These calculated values have been blurred a little, so none is exact

{"formula": "tetragonal tin monoxide", "sg": "P4/nmm", "case": "nitrogen–vacancy pair moving on the oxygen sublattice, charge state +1", "xc": "approximate HSE", "migration barrier within the (0 0 1) plane [eV]": 1.19}
{"formula": "diamond-cubic carbon", "sg": "Fd-3m", "case": "Al_i diffusion, charge state +1", "xc": "approximate r²SCAN", "migration barrier for 3D diffusion [eV]": 0.41}